Neural-network predictions (not first-principles results).

ML-DFT-HSE06 predicts that Sc₂SnTe₄ in C2/m, No. 12 has a high-frequency relative permittivity of 12.8.
ML-r2SCAN+rVV10 gives amorphous SrNH (atomic ratio Sr:N:H = 56:21:23, density 2.378 g/cm³) (remark: a learned potential made the glass) a Young's modulus of 43.1 GPa.
ML-r2SCAN+rVV10 predicts that amorphous GeTeSe (atomic ratio Ge:Te:Se = 13:29:58) (remark: a learned potential made the glass) has a mass density ρm of 4.73 g/cm3.
ML-r2SCAN+rVV10 predicts that Ca(001)/Ta₂O₅(110) (B-type pentoxide type) (remark: this method failed a lab check) has an interface separation energy of 2.06 J m⁻².
ML-DFT-r2SCAN gives amorphous W–Al–O–N (19.3 at.% W, 9.9 at.% Al, 66.5 at.% O and 4.2 at.% N) (remark: a learned potential made the glass) a static k value of 8.7.
ML-r2SCAN+rVV10 on a learned potential's paths gives Sᵢ migration in InNa₂S₄Sb in R3̄m, No. 166 (path: the easiest) a migration energy of 0.57 eV.
ML-r2SCAN with HSE06's shift gives amorphous Zr75Al18B7 oxide (remark: a learned potential made the glass; this method failed a lab check) an estimated band gap energy by the Tauc method of 5.19 eV.
ML-DFT-r2SCAN gives In₆LiTe₉ in F4̄3m, No. 216 a modulus of rigidity of 8.8 GPa.